A fitted model's guesses for real and hypothetical materials.

| Formula | Method | Remark | Work of separation [J/m²] |
|---|---|---|---|
| TaSe2Cl2 bilayer | ML-r2SCAN+rVV10 | this method failed a lab check | 0.23 |
| Hf5P2S4 bilayer | ML-r2SCAN+rVV10 | this method failed a lab check | 0.39 |
| bilayer ZrYS4 | ML-r2SCAN+rVV10 | this method failed a lab check | 0.35 |
| V2NiS6 bilayer | ML-r2SCAN+rVV10 | this method failed a lab check | 0.36 |
| bilayer Ta3WSe8 | ML-r2SCAN+rVV10 | this method failed a lab check | 0.36 |
| HgBi2S4 bilayer | ML-r2SCAN+rVV10 | this method failed a lab check | 0.50 |
| bilayer TiTeO3 | ML-r2SCAN+rVV10 | this method failed a lab check | 0.44 |
| TaNiTe5 bilayer | ML-r2SCAN+rVV10 | this method failed a lab check | 0.35 |
| YNbSe4 bilayer | ML-r2SCAN+rVV10 | this method failed a lab check | 0.29 |
| MnSe2 bilayer | ML-r2SCAN+rVV10 | this method failed a lab check | 0.32 |
| HfTeS4 bilayer | ML-r2SCAN+rVV10 | this method failed a lab check | 0.26 |
| CrAg2Se4 bilayer | ML-r2SCAN+rVV10 | this method failed a lab check | 0.35 |